README: all listed values are machine-learned estimates of what the stated method would give and should not be cited as calculations or measurements. Some random noise has been added.

As for a defect pair of a magnesium substitutional on silicon and an antimony substitutional on oxygen (Mg_Si–Sb_O) in alpha-quartz SiO2 (P3_221, trigonal), the association energy for neutral pair from neutral constituents (positive = bound) with ML-HSE comes out at 5.9 eV.
Our ML-HSE estimate of the binding energy (energy released on pairing) for neutral defects for a substitutional Sn impurity at the Ga site paired with Nb in an interstitial position (Sn_Ga–Nb_i) in monoclinic Ga2O3 is -0.8 eV.
In this work, the E_bind for neutral defects (isolated defects minus complex) for Zr on Mo's site next to interstitial Li in 2H-MoS2 (P63/mmc) at the ML-HSE level is 1.8 eV.
Result for La_{C}-Au_{C} in C (Fd-3m, #227), ML-HSE level, binding energy of the complex (neutral defects, > 0 is attractive): about 0.8 eV.
The short answer is that the ML-HSE pairing energy (isolated neutral defects minus neutral pair, positive if bound) for Se on the S sublattice next to substitutional Y on the W site in 1L WS₂ is about 0.5 eV.
The table lists the ML-HSE binding energy (positive if they attract) (between neutral defects) for Si_Al-Pt_i in rhombohedral LaAlO3 as about 0.7 eV.
If ML-HSE is used for an adsorbed vanadium atom directly beside Sb occupying one W site in 1L WS₂, the resulting pairing energy (isolated neutral defects minus neutral pair, positive if bound) is 3.58 eV.
When a pair made of a P substitutional on O and interstitial Cl (P$_\text{O}$–Cl$_\text{i}$) in bixbyite In$_2$O$_3$ is treated with ML-HSE, the binding energy for neutral pair from neutral constituents (positive = bound) is about 2.31 eV.
Turning to Co on Hf's site next to F on O's site in HfZrO4 (Pc, an ordered alloy), the ML-HSE complex binding energy (neutral pair from neutral constituents, positive means attraction) amounts to about 5.2 eV.
The ML-HSE number for the pairing energy (positive means attraction) for neutral pair from neutral constituents of the Si–W complex (Si_W–W_i) in 2H-WS2 is 2.9 eV.
The ML-HSE prediction for the E_bind (positive if bound) for neutral pair from neutral constituents of the (Zr_{Sc}–Sr_{Sc}) defect complex in cubic Sc2O3 is 4.85 eV.
We report the ML-HSE binding energy Eb (positive if bound) for neutral defects for the Sb–Na complex (Sb_Zn–Na_i) in wurtzite OZn (P6_3mc, hexagonal) as 0.47 eV.
Checked the ML-HSE pair binding energy for neutral defects (positive means attraction) for Ru at a substitutional site neighboring Zr at a substitutional site (Ru_{C}–Zr_{C}) in cubic diamond (C) and got about 0.8 eV.
Applied to the phosphorus-sodium pair (P(N)–Na(i)) in c-boron nitride, ML-HSE gives the binding energy (positive if they attract) (between neutral defects) as 0.6 eV.
The pairing energy for neutral pair from neutral constituents (positive = bound) obtained with ML-HSE for the Ti_i–Na_Zn pair in zincblende TeZn is about 2.47 eV.
The ML-HSE binding energy (positive if they attract) (between neutral defects) for a defect pair of a Zr interstitial defect and a Zr interstitial defect in anatase (titanium dioxide) is -0.38 eV.
